Estimates, from a fitted model

For each compound: ML-estimated bandgap [eV]; ML-estimated average atomic volume [Å³ per atom]; ML-estimated shear modulus [GPa]; ML-estimated Debye characteristic temperature [kelvin]
Ba$_{1.684}$Sr$_{0.08}$H$_{2.529}$I: 3.1 24 17.0 204
La$_5$As$_2$Se$_9$Cl$_3$: 2.0 27 23.3 226
Sb$_3$Ti$_2$Zr$_2$Cl$_5$O$_{10}$: 2.8 18.2 24.8 286
LuCS2O8: 7.2 13.9 18.7 301
V$_2$Pb$_3$S$_8$: 1.4 23 13.5 184
Al$_4$PbO$_7$: 5.0 13.2 45.0 456
La2Cu2S2O3: 2.1 16.0 43.6 333
Ba3O6RhTb: 2.2 16.1 51 336
Cd$_{0.95}$Mg$_{0.05}$Zn$_2$O$_2$Cl$_2$: 3.7 17.0 21.0 262
Cs$_3$EuCl$_6$: 3.0 38 6.6 131
GeBiTe$_{2.9}$S$_{0.1}$: 0.25 31 16.3 163
PdPO: 1.7 14.1 41.0 327
Yb$_2$S$_2$O$_7$: 3.3 12.9 38.1 364
GaAs$_{0.79}$P$_{0.21}$: 1.7 22 48.1 357
YYbO3: 4.5 13.9 73 439
DySeBrO3: 4.5 19.2 19.3 229
NaYHf2O6: 5.6 12.7 89 480
Sr$_2$Be$_2$Sb$_3$: 0.66 26 29.1 257
Ba2Mg0.5Fe0.5WO6: 2.0 13.6 60 369
Bi$_{0.08}$Y$_{0.92}$CrO$_4$: 1.4 13.2 52 455
AgRhS$_2$O$_8$: 2.6 12.3 29.0 345
Eu$_{0.8}$Ca$_{1.2}$CdP$_2$: 1.3 24 35.4 290
Li$_3$SBr: 4.9 18.0 23.5 376
Rb$_2$Ge$_{0.75}$Si$_{0.25}$H$_6$O$_6$: 5.5 11.9 14.3 313